Ba3TmB9O18 [P6_3/m]
functional: ML-r²SCAN shifted to the HSE06 gap
refractive index perpendicular to the c axis at 589 nm: 1.69

ZrTi3Nb3 [P2_1/m]
functional: ML-DFT-r2SCAN
volume-normalized absorption cross section of a small nanosphere in water (700–1350 nm): 3.84 μm²/μm³